We used a machine-learned model to estimate what the named method would give for every value below; these are not calculations or measurements. Some random noise has been added.

As for an interstitial B atom adjacent to Li at the Ge position (Bᵢ–Li_Ge) in zinc-blende SiGe (F-43m, compositionally ordered alloy), the association energy for neutral defects (isolated defects minus complex) with estimated hybrid DFT (HSE06) comes out at about 5.27 eV.
In this work, the work of separation (relaxed separated slabs minus the joined interface, per unit area, with the impurity on its preferred side) for In(101) in contact with ZnO(10-10) across an interface containing 1/4 ML of N (remark: not checked against measurements) at the estimated DFT (r2SCAN) level is about 1.1 J/m2.
Going by estimated hybrid DFT (HSE06), the attachment energy (one extra neutral interstitial joining a neutral cluster, positive if bound) for a single Mo interstitial added to a single B3V defect in elemental silicon (Si) should be 3.9 eV.
The value we adopt for the estimated DFT (r2SCAN) work of separation of an overlayer of Ti(0001) on AlF3(10-10) with Cl impurities at 1.3e15 cm⁻² at the buried interface (remark: not checked against measurements) is about 0.0 J/m2.
The estimated DFT (r2SCAN) value of the bulk-to-interface segregation energy for interstitial Mn at the plane of contact between Zr0.9Al0.1O1.95 and Si(001) (remark: an idealized interface; a learned potential made the glass) is about -0.4 eV.
In the estimated r2SCAN+rVV10 description of the Pt(001)/RuO2(100) interface with Cl impurities at 1.3e15 cm⁻² (remark: this method has passed no lab check, and failed one on pairs that react), the relaxed separation energy per unit area is 1.7 J/m2.
According to estimated DFT (r2SCAN), the minimum segregation energy (interface minus semiconductor interior, at the most favourable site) for an interface between LaNi3 (relaxed from COD 1539220) and Si(111) containing N at a site normally held by Si (remark: an idealized interface) equals -3.0 eV.
Method: estimated hybrid DFT (HSE06); property: pair binding energy (isolated defects minus complex) for neutral pair from neutral constituents; structure: O-site Cl complexed with an interstitial Ni atom in rock-salt magnesia; value: 0.43 eV.
The pairing energy for neutral defects (> 0 is attractive) for a defect pair of H replacing O and P replacing In in cubic indium oxide, according to estimated hybrid DFT (HSE06), is -0.25 eV.
